# Predictions of a model fitted to DFT for possibly hypothetical materials (not simulated directly)

Task: estimate the ML-r²SCAN result for a neutral O vacancy in CaFe6O8 (Fm-3m) (O-rich).
Answer: defect formation energy 4.14 eV

Task: estimate the ML-r²SCAN result for a neutral Hf vacancy in SrHfO3 (Pm-3m) (Hf-rich).
Answer: defect formation energy 16.23 eV

Task: estimate the ML-r²SCAN result for a neutral Tl vacancy in TlHf5N4 (R-3m) (Tl-rich).
Answer: defect formation energy 1.40 eV

Task: estimate the ML-r²SCAN result for a neutral Pt vacancy in Sr5Ca2Pt17 (P-3m1) (Pt-rich).
Answer: defect formation energy 0.75 eV

Q: What does ML-r2SCAN+rVV10 give for a neutral copper vacancy defect in SnHgCu2Te3O (Cm) (Cu-rich regime)?
A: The defect formation energy is 0.16 eV.

Task: estimate the ML-r²SCAN result for a neutral Mg vacancy in AgMgZnSiS4 (I-4) (Mg-rich).
Answer: defect formation energy 2.18 eV

Task: estimate the ML-r²SCAN result for a neutral Sc vacancy in ScPdCd2 (Cmcm) (Sc-rich).
Answer: defect formation energy 2.45 eV

Task: estimate the ML-r²SCAN result for a neutral nitrogen vacancy defect in Re2TiN4 (P21/c) (N-rich regime).
Answer: defect formation energy 1.66 eV

Task: estimate the ML-r²SCAN result for a neutral oxygen vacancy defect in Ge3Ru3O10 (P23) (O-rich regime).
Answer: defect formation energy 3.36 eV

Task: estimate the ML-r²SCAN result for a neutral carbon vacancy defect in BMo16C7 (P-42m) (C-rich regime).
Answer: defect formation energy 0.46 eV

Task: estimate the ML-r²SCAN result for a neutral N vacancy in KHf2N3 (I4/mmm) (N-rich).
Answer: defect formation energy 4.15 eV

Q: What does ML-r²SCAN give for a neutral gold vacancy defect in TaAuS3 (Pnma) (Au-rich regime)?
A: The defect formation energy is 0.91 eV.